Estimated by a model fitted to DFT

{"compound": "bixbyite indium(III) oxide", "space_group": "Ia-3, no. 206", "system": "interstitial Mn (Mn_i) diffusion, q=0", "method": "estimated DFT-r2SCAN", "migration barrier [eV]": 0.65}
{"compound": "3C-silicon carbide", "space_group": "F-43m, no. 216", "system": "interstitial Co (Co_i) diffusion, q=+1", "method": "ML-DFT-r2SCAN", "migration barrier [eV]": 2.74}
{"compound": "rutile SnO2", "space_group": "P42/mnm", "system": "Fe on Sn's site next to Zr on Sn's site", "method": "ML-predicted DFT-HSE06", "binding energy (> 0 is attractive) for neutral defects [eV]": 0.17}
{"compound": "alpha-germanium", "system": "complex formed by a Cl interstitial defect and Pt at a substitutional site (Cl_i–Pt_Ge)", "method": "surrogate DFT-HSE06", "remark": "shallow levels aren't counted", "transition level ε(0/−1) measured from the VBM [eV]": 0.44}
{"compound": "alpha-Al2O3", "space_group": "R-3c", "system": "Ta on Al's site next to Zn on Al's site", "method": "ML-DFT-HSE06", "binding energy (> 0 is attractive) for Ta_Al^{0} + Zn_Al^{-1} → (Ta_Al-Zn_Al)^{-1} [eV]": 0.19}
{"compound": "HfZrO4", "space_group": "Pc", "system": "C on Hf's site next to Ge on Zr's site, an ordered alloy", "method": "ML-estimated DFT-HSE06", "binding energy (> 0 is attractive) for C_Hf^{-2} + Ge_Zr^{-2} → (C_Hf-Ge_Zr)^{-4} [eV]": 0.5}
{"compound": "monoclinic HfO2", "space_group": "P21/c", "system": "Na on Hf's site next to Na on Hf's site", "method": "surrogate DFT-HSE06", "remark": "shallow levels aren't counted", "transition level ε(−4/−6) measured down from the CBM [eV]": 3.02}
{"compound": "BAs", "space_group": "F-43m", "system": "Cu migration by the interstitial mechanism, zinc-blende, charge 0", "method": "ML-estimated DFT-r2SCAN", "migration barrier [eV]": 1}
{"compound": "magnesium oxide", "space_group": "Fm-3m, no. 225", "system": "complex formed by substitutional Fe on the Mg site and substitutional Al on the Mg site (Fe_Mg–Al_Mg)", "method": "ML-predicted DFT-HSE06", "remark": "shallow levels aren't counted", "transition level ε(+3/+2) measured from the VBM [eV]": 0.21}
{"compound": "α-quartz silica", "space_group": "P3_221, no. 154", "system": "vacancy-mediated Te diffusion on the O sublattice, q=+2", "method": "ML-DFT-r2SCAN", "migration barrier [eV]": 4.16}
{"compound": "wurtzite gallium nitride", "system": "complex formed by a Be interstitial defect and substitutional W on the Ga site (Be_i–W_Ga)", "method": "estimated DFT-HSE06", "binding energy (> 0 is attractive) for W_Ga^{+2} + Be_i^{+2} → (W_Ga-Be_i)^{+4} [eV]": -1.65}
{"compound": "AlN", "space_group": "P63mc", "system": "Ti migration by the interstitial mechanism, wurtzite, charge 0", "method": "ML-estimated DFT-r2SCAN", "migration barrier [eV]": 1.87}
{"compound": "monoclinic zirconium dioxide", "system": "complex formed by substitutional Si on the Zr site and substitutional In on the Zr site (Si_Zr–In_Zr)", "method": "ML-estimated DFT-HSE06", "binding energy (> 0 is attractive) for Fermi level in the middle of the gap [eV]": 0.37}
{"compound": "C", "space_group": "Fd-3m", "system": "Mg migration by the vacancy mechanism, diamond-cubic, on C's site, paired with a vacancy of C, charge 0", "method": "surrogate DFT-r2SCAN", "migration barrier [eV]": 8.83}
{"compound": "silicon-I", "system": "complex formed by a K interstitial defect and F at a substitutional site (K_i–F_Si)", "method": "estimated DFT-HSE06", "binding energy (> 0 is attractive) for F_Si^{-1} + K_i^{+1} → (F_Si-K_i)^{0} [eV]": 1.49}
{"compound": "fluorite-type calcium fluoride", "space_group": "Fm-3m, no. 225", "system": "interstitial vanadium diffusion, q=+3", "method": "surrogate DFT-HSE06", "migration barrier [eV]": 2.18}
{"compound": "zinc-blende SiGe", "space_group": "F-43m", "system": "interstitial F next to interstitial O, an ordered alloy", "method": "ML-predicted DFT-HSE06", "remark": "shallow levels aren't counted", "transition level ε(+1/−1) measured down from the CBM [eV]": 0.71}
{"compound": "β-silicon nitride", "space_group": "P6_3/m, no. 176", "system": "interstitial P (P_i) diffusion, q=+3", "method": "surrogate DFT-r2SCAN", "migration barrier [eV]": 0.67}
{"compound": "c-boron nitride", "system": "complex formed by substitutional Y on the B site and substitutional Fe on the B site (Y_B–Fe_B)", "method": "ML-DFT-HSE06", "remark": "shallow levels aren't counted", "transition level ε(0/−1) measured from the VBM [eV]": 3.9}
{"compound": "zircon-type hafnium silicate", "system": "complex formed by substitutional Mn on the Hf site and substitutional Mg on the Hf site (Mn_Hf–Mg_Hf)", "method": "surrogate DFT-HSE06", "remark": "shallow levels aren't counted", "transition level ε(−1/−2) measured from the VBM [eV]": 1.86}
{"compound": "β-gallium(III) oxide", "space_group": "C2/m, no. 12", "system": "complex formed by substitutional Se on the O site and substitutional S on the O site (Se_O–S_O)", "method": "ML-DFT-HSE06", "binding energy (> 0 is attractive) for Fermi level at the host's own trapped hole's level [eV]": -2.91}
{"compound": "cubic indium phosphide", "space_group": "F-43m, no. 216", "system": "complex formed by a Cr interstitial defect and substitutional Ga on the P site (Cr_i–Ga_P)", "method": "ML-predicted DFT-HSE06", "binding energy (> 0 is attractive) for Ga_P^{0} + Cr_i^{+1} → (Ga_P-Cr_i)^{+1} [eV]": 1.03}
{"compound": "zinc-blende gallium arsenide", "space_group": "F-43m, no. 216", "system": "complex formed by substitutional S on the As site and substitutional Ge on the Ga site (S_As–Ge_Ga)", "method": "surrogate DFT-HSE06", "binding energy (> 0 is attractive) for Ge_Ga^{+1} + S_As^{+1} + 2 e⁻ → (Ge_Ga-S_As)^{0} [eV]": 0.26}
{"compound": "orthorhombic disilicon dinitride oxide", "space_group": "Cmc2_1, no. 36", "system": "interstitial Ru (Ru_i) diffusion, q=0", "method": "ML-estimated DFT-r2SCAN", "migration barrier [eV]": 0.77}
{"compound": "cubic scandia", "system": "complex formed by substitutional Nb on the Sc site and substitutional N on the O site (Nb_Sc–N_O)", "method": "ML-DFT-HSE06", "binding energy (> 0 is attractive) for N_O^{-1} + Nb_Sc^{+2} → (N_O-Nb_Sc)^{+1} [eV]": 1.47}
{"compound": "2H-molybdenum disulphide", "space_group": "P6_3/mmc, no. 194", "system": "complex formed by substitutional Se on the S site and substitutional Ga on the Mo site (Se_S–Ga_Mo)", "method": "ML-predicted DFT-HSE06", "binding energy (> 0 is attractive) for Ga_Mo^{0} + Se_S^{0} → (Ga_Mo-Se_S)^{0} [eV]": 0.11}
{"compound": "CuAu-I ordered In0.5Ga0.5As", "space_group": "P-4m2, no. 115", "system": "complex formed by substitutional Zn on the Ga site and substitutional B on the Ga site (Zn_Ga–B_Ga), alloy with ordered site occupancy", "method": "ML-estimated DFT-HSE06", "binding energy (> 0 is attractive) for neutral defects [eV]": 0}
{"compound": "zinc-blende cadmium telluride", "system": "complex formed by a Fe interstitial defect and substitutional In on the Cd site (Fe_i–In_Cd)", "method": "ML-DFT-HSE06", "binding energy (> 0 is attractive) for In_Cd^{+1} + Fe_i^{+1} → (In_Cd-Fe_i)^{+2} [eV]": -0.26}